Surrogate-model predictions

## film of body-centered cubic vanadium(100) on thortveitite-type indium disilicate (110)
ML-r²SCAN+rVV10 results
remark: this method failed a lab check: work of separation
work of separation: 2.9 J/m²

## film of cubic lanthanum monotelluride (100) on tetragonal tungsten monoboride (001)
ML-r²SCAN+rVV10 results
work of separation: 2.1 J/m²

## film of 3C-Ag(100) on body-centered cubic silver phosphate (110)
ML-r²SCAN+rVV10 results
remark: this method failed a lab check: work of separation
work of separation: 1.5 J/m²

## P-4m2 CdZnTe2(100) [zincblende (110)] on Fm-3m KI(110)
ML-r²SCAN+rVV10 results
work of separation: 0.2 J/m²